crystal & space group & functional & result \\
\hline
HfPd$_6$Au$_2$ & C2/m & ML-r²SCAN & predicted band-gap energy 0.00 eV \\
Rb$_3$LaF$_6$ & Fm-3m & ML-r²SCAN & enthalpy of formation -3.50 eV per atom \\